Predictions of a model fitted to DFT:

Task: estimate the ML-DFT-r2SCAN result for La8IrIn2 (#12).
Answer: cohesive energy 4.40 eV per atom

Task: estimate the ML-DFT-r2SCAN result for Lu4Sc6Pd6Pt4O25 (#84) (at 300 kelvin).
Answer: frequency ω at which the normalized cumulative κL reaches 90% 203 1/cm

Q: What does ML-r²SCAN+U shifted to the HSE06 gap give for MnFeAg5F12 (#19)?
A: The index of refraction at 589 nm is 1.64.

Q: What does ML-r²SCAN+rVV10 give for the neutral Ge vacancy in Ge2AsTe4 (#12)?
A: The vacancy-induced Δμ_tot is 0.004 μB.

Task: estimate the ML-DFT-r2SCAN result for Nd3Al2B11O24 (P2/m) (at 300 K).
Answer: frequency ω at which the normalized cumulative κL reaches 50% 68.9 1/cm

Task: estimate the ML-r²SCAN+rVV10 result for Cu2GeTe2 (#15).
Answer: ρλ along the most favorable axis 398 ×10⁻¹⁶ Ω m²

Q: What does ML-DFT-r2SCAN give for Sr3ZnAl (#59)?
A: The interband ε2 at 1.5 eV is 16.5.

Q: What does ML-DFT-r2SCAN give for Nb2CoAu (#123)?
A: The B/G ratio is 2.78.